Estimates, from a fitted model

ML-estimated volume per atom of Tl₅PtCl₇ is 28.1 Å³/atom at RT.
It is known that KS₆SbTe₂ has an ML-estimated mean atomic volume of 27.4 Å³.
The ML-estimated atomic volume of RbNaBaSi4O11 lies near 15.98 Å³.
Keep in mind that the ML-estimated average volume per atom of ErCdCu₃.₄Ga₀.₆ is 16.24 Å³.
Cs₃B₄Au (ML-estimated volume per atom: 27.9 Å³)
The ML-estimated volume per atom of La3Nb6Ag10PS27 takes the value 21.6 Å^3.
Keep in mind that the ML-estimated volume per atom V₀ of monoclinic NaBeNbO₄ (P2₁/c) is 11.6 Å^3.
NiC₃O₄P₄H₆ is associated with an ML-estimated average volume per atom of 12.88 Å³.
Take the ML-estimated average atomic volume of Cs₃ZnBr₄NO₃ to be 30.2 Å³.
Re: ML-estimated mean atomic volume of VCoSn
It's 16.97 Å³.
GaAsH₄O₆ shows an ML-estimated average atomic volume of around 10.33 Å³/atom.
PZnSe₂C₇ is characterized by an ML-estimated volume per atom V₀ of 19.73 Å³.
Panel (b): RbSmF₄, room-temperature ML-estimated atomic volume Ω 17.06 Å³.
BaSb2Zn -> ML-estimated volume per atom: 30.1 Å³ per atom
Short answer: ML-estimated average atomic volume of K₇Zn₄P₄₅ is 25.5 Å³.
In what follows, the ML-estimated volume per atom of orthorhombic SrMn₂O₅ (Pbam) is taken as 11.75 Å³.